Estimated by a model fitted to DFT

## beta-Si3N4, 1NN complex of Al at a site normally held by Si with the Be_Si substitutional defect
ML-predicted HSE06 results
binding energy of the pair in charge state -2: -0.28 eV